Ti$_{4}$Tl$_{5}$NiAgTe$_{12}$ (#87), neutral silver vacancy, Ag-rich regime | ML-r2SCAN+rVV10 | formation energy 0.47 eV
Mg$_{2}$CoIr$_{5}$B$_{2}$ (#127), neutral cobalt vacancy, Co-rich regime | ML-r2SCAN meta-GGA | formation energy 1.61 eV
Ca5Ni2Bi (I4/mcm), neutral Bi vacancy, Bi-rich | ML-r2SCAN meta-GGA | formation energy 3.13 eV
Sc5Ti3P8 (R-3m), neutral P vacancy, P-rich | ML-r2SCAN meta-GGA | formation energy 3.16 eV
NaCl-type TbN, neutral nitrogen vacancy, N-rich regime | ML-r2SCAN meta-GGA | formation energy 2.93 eV
Ti$_{2}$Nb$_{2}$AsP (#166), neutral titanium vacancy, Ti-rich regime | ML-r2SCAN meta-GGA | formation energy 2.16 eV
AgCoInGaTe$_{4}$ (#82), neutral tellurium vacancy, Te-rich regime | ML-r2SCAN+rVV10 | formation energy 2.30 eV
Ge$_{4}$Si$_{4}$B$_{9}$P$_{8}$N$_{9}$ (#114), neutral nitrogen vacancy, N-rich regime | ML-r2SCAN meta-GGA | formation energy 6.84 eV